Machine-learning estimates, not calculations

monoclinic HfO2, As on O's site next to Si on Hf's site by ML-estimated HSE06 (remark: shallow levels aren't counted) -> position of the -1/-3 level above the VBM 5.47 eV